Formula & Space group & System & Theory & Remark & E(+/0) - E_VBM [eV] \\
\hline
AlMg₂NaTe₄ & I-42m & antisite Mg on the Na sublattice (Mg_Na) & ML-HSE06 & further charges may be stable & 2.91 \\
Ni₃O₁₀Sr₄ & Pm & O vacancy defect (Vac_O) & ML-r²SCAN with HSE06 band edges & further charges may be stable & 1.35 \\
H₅RhSr & Pbcm & C atom occupying a Sr lattice site (C_Sr) & ML-r²SCAN with HSE06 band edges & further charges may be stable & 1.12 \\
CaF₅In & C2/c & antisite Ca on the In sublattice (Ca_In) & ML-DD-RSH-CAM & further charges may be stable & 2.23 \\
Ge3N4 & P31c & O on N's site & ML-HSE06 & further charges may be stable & 3.00 \\
Ca₄HfO₈Zr & Pbam & C atom occupying an O lattice site (C_O) & ML-r²SCAN with HSE06 band edges & further charges may be stable & 2.67 \\
O₄PY & I4₁/amd & Zr atom occupying an Y lattice site (Zr_Y) & ML-HSE06 & further charges may be stable & 5.17 \\
HfN₂Sr & P4/nmm & interstitial Hf (Hfᵢ) & ML-DD-RSH-CAM & further charges may be stable & 2.92 \\
AlBe₂NaPrSbTe₄ & P6₃mc & antisite Sb on the Al sublattice (Sb_Al) & ML-r²SCAN+rVV10 with HSE06 band edges & further charges may be stable; 4f levels left out & 0.41 \\
Bi2Ti4O11 & C2/c & Cl on O's site & ML-HSE06 & further charges may be stable & 3.58 \\
Mo₄Na₄O₁₆Th & C2/c & O vacancy defect (Vac_O) & ML-DD-RSH-CAM & further charges may be stable & 5.76 \\
ullmannite-type BiIrSe & - & Br atom occupying a Se lattice site (Br_Se) & ML-HSE06 & further charges may be stable & 1.15 \\